ML-r2SCAN predicts that the (211) facet of HoHf₃Se₄ (holmium hafnium selenide) in Pm3̄n has a *NH₃ adsorption energy ΔE from r2SCAN of -1.28 eV. ML-r2SCAN predicts that the (112) facet of Y₂Rh₄NiSi₃ (yttrium rhodium nickel silicide) in P4̄m2 has a H adsorption energy (r2SCAN) of -0.86 eV. an ML model of the study of adsorption in HSE06+D4 (starting from r2SCAN's structures) gives Zr₄SbN₂S(0001) surface in P6̄m2 an energy change on fluorine adsorption using the HSE06 hybrid functional with Grimme's D4 dispersion of -2.56 eV. an ML model of the study of adsorption in HSE06+D4 (starting from r2SCAN's structures) predicts that the (131̄) facet of HfSc₂As (hafnium scandium arsenide) in C2/m has an energy change on chlorine adsorption using the HSE06 hybrid functional with Grimme's D4 dispersion of -3.40 eV.